# ML estimates

Within ML-r2SCAN meta-GGA, HoLiSe2 (space group Pbam) is found to have an effective mass of electrons of 0.49 m_e.

An isolated Co solute atom in Sn (space group I41/amd) was studied in ML-r2SCAN meta-GGA, where its solution enthalpy referenced to the pure solute element equals 1.30 eV.

Within ML-r2SCAN meta-GGA, the (111) surface of TaNb6Ag (space group Pm-3) is found to have a surface energy γ of 2.34 J m⁻².

PtCu2Ho2Sr3O10 (space group C2/m) was studied in ML-r2SCAN and HSE06, where its total (electronic + ionic) dielectric constant equals 13.8.

Fm-3m NiSi2(111)/Fm-3m KBr(110) was studied in ML-r2SCAN+rVV10 with HSE06 band edges (remark: this method failed a lab check), where its φBn equals 2.50 eV.

Within an ML model of a dielectric-dependent hybrid with spin–orbit coupling, a LaScO3/Ba0.5Sr0.5TiO3 heterostructure on PbSn0.5Ti0.5O3(001) (remark: this method failed a lab check) is found to have a conduction band step from LaScO3 to Ba0.5Sr0.5TiO3 of -2.69 eV.

Within ML-r2SCAN+rVV10, HgV2O6 (space group Ccce) is found to have a hole effective mass of 1.97 m_e.

Within ML-r2SCAN meta-GGA, Rh and Y on each other's sites in YRh2Sb2 (space group P4/nmm) (charge: 0) is found to have a site-exchange energy for two neighboring atoms of 3.36 eV.